These calculated values have been blurred a little, so none is exact.

The approximate HSE06 number for the metastable transition level below conduction band (-1/-2) of an Al_Hf-V_O pair in ferroelectric orthorhombic hafnium(IV) oxide is -0.10 eV.
The approximate r2SCAN+rVV10 with HSE06 band edges number for the electron barrier of rhombohedral Bi (0001) on tetragonal TlSe (100) (remark: this method failed a lab check: a barrier's change between two metals on one substrate) is -0.25 eV.
The approximate r2SCAN functional places the metastable transition level above valence band (+6/+5) for a S_O-O_i pair in monoclinic hafnium(IV) oxide (remark: S_O–O_i(+6) has rearranged away from the named sites; S_O–O_i(+6) may not be converged) at 0.83 eV.
Result for a La_Zr-N_O pair in ordered Hf0.5Zr0.5O2 (Pc, chemically ordered alloy) (remark: La_Zr–N_O(+4) has rearranged away from the named sites; La_Zr–N_O(+4) may not be converged), approximate HSE06 level, metastable transition level below conduction band (+4/+3): 4.47 eV.
When a C_N-O_N pair in sinoite (disilicon dinitride oxide) (remark: C_N–O_N(0) has rearranged away from the named sites) is treated with approximate HSE06, the binding energy (positive if they attract) (C_N(-1) + O_N(+1) → C_N–O_N(0)) is 1.46 eV.
This section concerns the 2D heterostructure GeH/PtTeSe (remark: this method failed a lab check: barrier for holes), whose hole barrier from the lower sheet into the upper in approximate r2SCAN+rVV10 with HSE06 band edges is about -0.59 eV.
For Al substituting for Ga or In at the In0.25Ga0.75N/GaN(0001) interface (incorporated dose: 2.85x10^14 at/cm2), the approximate r2SCAN shift of the band offsets (In0.25Ga0.75N less GaN) is about 0.04 eV.
Evaluating the migration barrier (in all three dimensions) for chlorine interstitial migration in zincblende boron monoarsenide (q = +1) with approximate HSE06 gives about 1.65 eV.
This section concerns N on O's site next to Nb on Sn's site in rutile SnO2 (P42/mnm), whose binding energy (positive if they attract) (between neutral defects) in approximate HSE06 is about 1.4 eV.
The binding energy (positive if they attract) (C_Si(0) + H_i(-1) → C_Si–H_i(-1)) for C on Si's site next to interstitial H in 4H-SiC (P63mc), according to approximate r2SCAN, is 1.10 eV.
For Sr on La's site next to interstitial H in rhombohedral LaAlO3 (R-3c), we find the approximate HSE06 binding energy (positive if they attract) (Fermi level at the conduction band's bottom) to be about -0.18 eV.
Modelling a Nb_W-V_S pair in 2H-tungsten(IV) sulfide (P6_3/mmc) with approximate r2SCAN, one finds that the lowest energy found relative to the nearest pair (charge -1, 5.06 Å apart) is about 0.1 eV.
The predicted hole barrier from the first layer into the second for GaAs0.125Sb0.875/Al0.1875Ga0.8125Sb on GaSb(001), using approximate HSE06 + spin-orbit coupling, is 0.2 eV.
Approximate r2SCAN puts the top of the highest hop in which the guest moves for vacancy-mediated silicon diffusion on the yttrium sublattice in bixbyite yttrium sesquioxide (q = -2) at about 2.52 eV.
For Sc in place of Ga or In at the interface of In0.5Ga0.5P on GaAs(001) (0.78×10¹⁴ per cm²), approximate r2SCAN gives the segregation energy (from the interior of GaAs) as -0.3 eV.
Question: For the Si0.5Ge0.5/Si(111) heterostructure with an interfacial Ge or Si atom replaced by As (incorporated dose: 1.95x10^14 at/cm2) (remark: the alloy is an ordered stand-in), what is the energy relative to the main interface site (in place of Si, in the interior of Si0.5Ge0.5) in approximate r2SCAN? Answer: about 0.16 eV.
Method: approximate r2SCAN+rVV10 with HSE06 band edges; property: conduction offset (film less substrate); structure: tetragonal XeF2 (110)/tetragonal Ba2HfS4 (001); value: about 0.61 eV.
Within approximate r2SCAN+rVV10 with HSE06 band edges, the electron barrier for cubic TmMg (110) on cubic GaSb (110) (remark: this method failed a lab check: a barrier's change between two metals on one substrate; 4f levels left out) comes to 0.49 eV.
